# Values estimated by a neural network

* orthorhombic Hf4PSc2 [Cmcm]: ML-r²SCAN plasma energy 2.21 eV
* tetragonal Mn5Cu2Zn [I4/mmm]: ML-r²SCAN plasma energy 3.95 eV
* hexagonal ScZrCu4In2 [P-6m2]: ML-r²SCAN plasma energy 3.69 eV
* orthorhombic Ti15Bi5Sb8Te8 [Imma]: ML-r²SCAN plasma energy 1.82 eV
* monoclinic BaCo2RuO5 [Cm]: ML-r2SCAN+U plasma energy 1.03 eV
* Ti3RhAl [Pm]: ML-r²SCAN plasma energy 2.08 eV
* triclinic Ca4Ga7Pt3Rh9 [P1]: ML-r²SCAN plasma energy 2.60 eV
* orthorhombic In2Te [Immm]: ML-r²SCAN plasma energy 5.20 eV